# Machine-learning estimates for real and hypothetical materials (not simulated directly)

1. Np2CeNa3Se6 (C2/m), aluminum on the neptunium site: ML-r2SCAN with HSE06 band edges (remark: further charges may be stable) (+1/0) donor level above the valence band 0.65 eV
2. Sn5Al4Zr4N8 (P3m1): ML-r2SCAN formation energy -1.17 eV per atom
3. C16H16Br2O14Zn2 (C2): ML-r2SCAN+rVV10 electron effective mass 7.7 m0
4. SnCrNaSe4 (Pm): ML-r2SCAN electron effective mass 0.50 m0
5. Sn4Y9S10 (Cmmm): ML-r2SCAN, quasi-harmonic to first order α_V/3 at 300 K (r2SCAN) 11.1 ppm/K
6. Mo6Mg3BaO16 (R-3m), (01-18) facet: ML-r2SCAN surface energy 1.31 J/m²
7. Sc5GeS4 (P63/m): ML-PBEsol electron-phonon resistivity at 300 K 32.8 micro-ohm cm
8. Ca3Si2O7 (tricalcium disilicate) (P21/c), (10-1) facet: an ML model of the study of adsorption in HSE06 (starting from r2SCAN's structures) ΔE_F* (HSE06) 1.09 eV
9. crystalline W3AlN4/amorphous HfO2 stack, with 2 O/nm² at the interface: ML-r2SCAN (remark: a learned potential made the glass; this method failed a lab check) effective work function 4.79 eV
10. bilayer TcCl3: ML-r2SCAN+rVV10 (remark: this method failed a lab check) reversible work of separation per unit interface area 0.226 J/m²
11. Si0.59375Ge0.40625/Si0.15625Ge0.84375 on Ge(001): ML-HSE06 with spin–orbit coupling (remark: this method failed a lab check) conduction band step from the first layer to the second layer 0.45 eV
12. MoRh6In (P4/mmm), (110) surface: ML-r2SCAN E_vac − E_F 4.42 eV
13. NbVFe2Te8 (I4mm): ML-r2SCAN+rVV10 formation energy -0.24 eV per atom
14. HfCr4Si9B4 (P21212), (011) surface: ML-r2SCAN E_ads(O) from r2SCAN -1.71 eV
15. LiTl(100) on an YF3(010) substrate: ML-r2SCAN+rVV10 (remark: this method failed a lab check) work of separation (WoS) 0.47 J/m²
16. Ta(110)/Sr-terminated orthorhombic perovskite-structured SrHfO3(101): ML-r2SCAN+rVV10 with HSE06 band edges n-SBH 1.24 eV
17. ScSiO3 (C2/c): ML-r2SCAN+rVV10, without spin-orbit coupling, over all directions electron effective mass 3.2 m0
18. ZrTa2C3 (Immm), (103) surface: ML-r2SCAN surface energy 1.73 J/m²
19. Sn(100)/Mo-terminated tungsten carbide-structured MoC(0001): ML-r2SCAN+rVV10 (remark: this method failed a lab check) interfacial cleavage energy 3.09 J/m²
20. HfSiS/single-layer ZrSe2 junction: ML-r2SCAN+rVV10 energy per unit area to separate the interface into unrelaxed slabs 0.27 J/m²
21. Sn9Cd11Li18SbHS39 (P1): ML-r2SCAN formation energy -0.94 eV per atom
22. Se-As-Te glass (24 at.% As and 17 at.% Te, balance Se): an ML model of a learned potential specific mass 4.54 g/cm³
23. V2MoO8(010) on a c-BN(110) substrate: ML-r2SCAN+rVV10 (remark: this method failed a lab check) work of separation (WoS) 1.22 J/m²
24. amorphous Al62P31Ba7 oxide: ML-r2SCAN+rVV10 (remark: a learned potential made the glass) modulus of elasticity in tension 83 GPa
25. BeGa2Se4 (I-4), temperature: 300: ML-r2SCAN+rVV10 mean κ_lat at 300 K with no phonon–isotope scattering (r2SCAN phonon BTE) 12.9 W/(m·K)
26. Mg2SiO4(010)/ZnCl2(110): ML-r2SCAN+rVV10 with HSE06 band edges valence band step from the substrate to the film 0.12 eV
27. P63/mmc Re(0001) on P63/mcm Hf5Ge3(0001): ML-r2SCAN+rVV10 (remark: this method failed a lab check) work of separation (WoS) 4.40 J/m²
28. InAs0.5Sb0.5/In0.3125Al0.6875As interface, strained to InAs (001): ML-HSE06 with spin–orbit coupling (remark: this method failed a lab check) conduction band step from the first layer to the second layer 0.57 eV
29. AlAs/GaAs0.25P0.75 interface, strained to InP (001): ML-HSE06 with spin–orbit coupling (remark: this method failed a lab check) valence band step from the second layer to the first layer -0.42 eV
30. P2O3 homobilayer: ML-r2SCAN+rVV10 (remark: this method failed a lab check) reversible work of separation per unit interface area 0.211 J/m²
31. Ga2AsP channel with an amorphous Hf0.6Y0.4O1.8 dielectric: ML-r2SCAN with hybrid band edges (remark: a learned potential made the glass; this method failed a lab check) conduction band step from the semiconductor to the insulator 1.63 eV
32. Pd2SbGe2 homobilayer: ML-r2SCAN+rVV10 (remark: this method failed a lab check) reversible work of separation per unit interface area 0.508 J/m²